# Machine-learning estimates for materials that may not exist

When the point defect Si_{As} in CdSb-type ZnAs is calculated with ML-HSE06 (remark: further charges may be stable), the acceptor level (0/-) above Ev is 0.00 eV. We ran ML-r²SCAN with HSE06 band edges on C on O's site in Pb2(BO3)Br in P321 (remark: further charges may be stable) and found that its acceptor level (0/-) above Ev is 2.19 eV. We ran ML-r²SCAN on monoclinic Sc₂Si₂O₇ in P2₁/c and found that its static k value is 10.3. When the Mn–W antisite pair in tetragonal Mn₂W(CN)₈ in I4/mcm (charge: 0) is calculated with ML-r²SCAN, the E_f (close antisite pair) is 2.63 eV. We ran ML-r²SCAN on non-crystalline Hf₀.₃₆La₀.₃₂Zr₀.₃₂O₁.₄₈N₀.₂₄ (remark: a learned potential made the glass) and found that its zero-frequency dielectric constant is 23.8. We ran ML-r²SCAN on a learned potential's paths on migration of the Ge interstitial in tetragonal cadmium mercury germanide Cd₃HgGe₇ in P4/mmm (path: the easiest) and found that its migration barrier Em is 0.28 eV. When monolayer α-In2Se3 (tetrahedral In down) on TiS2 is calculated with ML-r²SCAN+rVV10, the unrelaxed work of separation W_sep is 0.24 J/m². When tetragonal intermetallic Y₂Ru₂In in P4/mbm is calculated with ML-r²SCAN, the plasma energy is 2.98 eV. When the P–F antisite pair in monoclinic K₂(PF₆)F₂ in C2/m (charge: 0) is calculated with ML-r²SCAN, the E_f (close antisite pair) is 5.94 eV. We ran ML-HSE06 with spin–orbit coupling on the InAs/In₀.₇₅Ga₀.₂₅As₀.₆₂₅Sb₀.₃₇₅ heterojunction, pseudomorphic on GaSb(001) (remark: this method failed a lab check) and found that its conduction band offset of the second layer with respect to the first layer is 0.20 eV. We ran ML-r²SCAN+D3 on non-crystalline As₆₀Ge₂₃Sb₁₇ (remark: a learned potential made the glass) and found that its formation energy per atom is 0.01 eV per atom. When trigonal Sn₄Te₃Rh₂Se₆ in P-3m1 is calculated with ML-r²SCAN+rVV10 (remark: without LO-TO splitting), the ω_max(Γ) is 230 1/cm. When orthorhombic BaB₂O₄ in Pbcn is calculated with ML-r²SCAN, the isotropic average of the lattice thermal conductivity tensor at room temperature without isotopic disorder (phonon Boltzmann equation, r2SCAN meta-GGA) is 3.3 W m⁻¹ K⁻¹. When a Mo₃Ta electrode on amorphous Al₂O₃ is calculated with ML-r²SCAN (remark: a learned potential made the glass), the unrelaxed work of separation is 2.48 J/m². We ran ML-HSE06 on the (100) surface of InGd3As4 in P-43m (from the bulk band edges) and found that its E_vac − E_VBM is 4.61 eV. We ran ML-r²SCAN on cubic intermetallic Zr₅HgIn₄ in F-43m and found that its plasma energy is 3.35 eV. We ran ML-r²SCAN on tetragonal holmium nickel silicide HoNi₉Si₄ in I4/mcm and found that its heat of formation is -0.62 eV per atom. We ran ML-r²SCAN on a learned potential's paths on migration of the Bi interstitial in orthorhombic Tl₄SnBi₄WO₁₂ in Pbcn (ion charge: 2, path: the easiest) and found that its migration barrier Em is 0.57 eV. When nickel containing dissolved bismuth at 550 kelvin is calculated with ML-r²SCAN, the grain-boundary segregation free energy ΔG_seg is -1.16 eV. When rhombohedral titanium tungsten carbide Ti₂W₂C₃(10-14) in R-3m is calculated with ML-r²SCAN, the E_vac − EF is 3.98 eV. We ran ML-r²SCAN with HSE06 band edges on ZrMo₂/InAs (001) (remark: this method failed a lab check) and found that its φBn is -0.42 eV. When rhombohedral Sc₈PSe₃S₄ in R-3m is calculated with ML-r²SCAN, the estimated bandgap is 0.00 eV. We ran ML-r²SCAN on hexagonal tin indium selenide Sn₃InSe₂ in P6₃/mmc and found that its heat of formation is -0.26 eV per atom. When Si on V's site in Nb9VO25 in I-4 is calculated with ML-DD-RSH-CAM (remark: further charges may be stable), the acceptor level (0/-) above Ev is 1.55 eV.